compound & symmetry & system & functional & percentage contribution of tunneling to thermal conductivity \\
\hline
InVF$_{6}$ & P-31c, #163 & at T = 300 K & ML-r²SCAN+U & 9.6 \\
SrGd2O4 & Fd-3m & at 300 K & ML-DFT-r2SCAN & 3.5 \\
CaPbCdHfO$_{6}$ & C2/c, #15 & at T = 300 K & ML-DFT-r2SCAN & 14.2 \\
Na$_{7}$AlCuBiCl$_{12}$O & Pmn2$_{1}$, #31 & at T = 300 K & ML-r²SCAN+rVV10 & 45.9 \\
Ag$_{3}$PbZr$_{3}$O$_{9}$F & C2/m, #12 & at T = 300 K & ML-DFT-r2SCAN & 29.1 \\
Y$_{2}$ScP$_{3}$S$_{12}$ & R-3, #148 & at T = 300 K & ML-r²SCAN+rVV10 & 24.1 \\
Y$_{2}$Cu(SO$_{4}$)$_{2}$(WO$_{3}$)$_{2}$ & P-1, #2 & at T = 300 K & ML-DFT-r2SCAN & 15.7 \\
C18H42B20 & P-1 & at 300 K & ML-DFT-r2SCAN & 25.9 \\
K$_{3}$Ni$_{2}$H$_{7}$ & Pm-3m, #221 & at T = 300 K & ML-DFT-r2SCAN & 3.0 \\
Ba2As2S6 & P21/c & at 300 K & ML-r²SCAN+rVV10 & 10.0 \\
Pa$_{2}$Si$_{2}$O$_{9}$ & Pmmn, #59 & at T = 300 K & ML-DFT-r2SCAN & 7.1 \\
BiSmTe$_{3}$ & P2$_{1}$/m, #11 & at T = 300 K & ML-r²SCAN+rVV10 & 8.8 \\
Zn$_{3}$NiCO$_{6}$ & R-3c, #167 & at T = 300 K & ML-r²SCAN+U & 12.3 \\
Lu6MoO12 & R-3 & at 300 K & ML-DFT-r2SCAN & 14.4 \\
Ba$_{6}$Te$_{3}$OS$_{2}$ & C2/m, #12 & at T = 300 K & ML-r²SCAN+rVV10 & 10.5 \\
Ag$_{2}$BeSnTe$_{4}$ & I-4, #82 & at T = 300 K & ML-r²SCAN+rVV10 & 4.3 \\
chalcopyrite CuAlTe$_{2}$ & - & at T = 300 K & ML-r²SCAN+rVV10 & 1.0 \\
RbCdCl$_{3}$ & Pnma, #62 & at T = 300 K & ML-r²SCAN+rVV10 & 23.8 \\
SrSc$_{2}$O$_{4}$ & Fd-3m, #227 & at T = 300 K & ML-DFT-r2SCAN & 8.6 \\
NiThTeO$_{6}$ & P-31c, #163 & at T = 300 K & ML-r²SCAN+U & 4.5 \\
Ba2SrFe3P2O14 & P-1 & at 300 K & ML-r²SCAN+U & 28.0 \\
Au$_{2}$MgSiS$_{4}$ & Pmn2$_{1}$, #31 & at T = 300 K & ML-DFT-r2SCAN & 7.8 \\
LuSeBr & Pmmn, #59 & at T = 300 K & ML-r²SCAN+rVV10 & 1.7 \\
Bi2OS2 & P-1 & at 300 K & ML-r²SCAN+rVV10 & 14.5 \\
HgZnTe2 & Cm & at 300 K & ML-r²SCAN+rVV10 & 7.7 \\
SrSb & Pbca & at 300 K & ML-r²SCAN+rVV10 & 6.3 \\
Li8Mg4Si3SnTe16 & I-42m & at 300 K & ML-r²SCAN+rVV10 & 6.3 \\
Li$_{2}$MoO$_{4}$ & C2/c, #15 & at T = 300 K & ML-DFT-r2SCAN & 14.9 \\
Y$_{8}$Zn$_{7}$Bi$_{3}$Sb$_{7}$Te$_{6}$Se$_{7}$ & Imm2, #44 & at T = 300 K & ML-r²SCAN+rVV10 & 7.5 \\
BaSe$_{3}$ & Pc, #7 & at T = 300 K & ML-r²SCAN+rVV10 & 27.2 \\
ordered Mg$_{0.5}$Zn$_{0.5}$Se & Cm, #8 & at T = 300 K & ML-r²SCAN+rVV10 & 0.8 \\
HgMoSi$_{4}$ & C2/c, #15 & at T = 300 K & ML-DFT-r2SCAN & 2.3 \\